Surrogate-model predictions for possibly hypothetical materials (not calculations):

Within ML-r2SCAN+rVV10, a-In12.8Al11.9Zn11.1Si5.3O58.8 (remark: a learned potential made the glass) is found to have a formation energy of -2.3 eV/atom.
Within ML-r2SCAN meta-GGA, iron-titanium-boron metallic glass (71 at.% Fe, 13 at.% Ti and 16 at.% B) (remark: a learned potential made the glass) is found to have a formation energy of 0.0 eV/atom.
Within ML-r2SCAN+rVV10, amorphous Ni at 3.219 g/cm³ (remark: a learned potential made the glass) is found to have a formation energy of 0.3 eV/atom.
a-Sc21.2Al18.8O60 was studied in ML-r2SCAN+rVV10 (remark: a learned potential made the glass), where its formation energy equals -3.5 eV/atom.
amorphous Co61B26Na13 oxide was studied in ML-r2SCAN+rVV10 (remark: a learned potential made the glass), where its formation energy equals -1.9 eV/atom.
Within ML-r2SCAN+rVV10, amorphous calcium-germanium-selenium (39 at.% Ca, 57 at.% Ge and 4 at.% Se) (remark: a learned potential made the glass) is found to have a formation energy of -0.4 eV/atom.
amorphous Sb36Ge18Se34Te12 was studied in ML-r2SCAN+rVV10 (remark: a learned potential made the glass), where its formation energy equals -0.1 eV/atom.
a-Hf25.4Nb5.9Y1.3O67.4 was studied in ML-r2SCAN+rVV10 (remark: a learned potential made the glass), where its formation energy equals -3.6 eV/atom.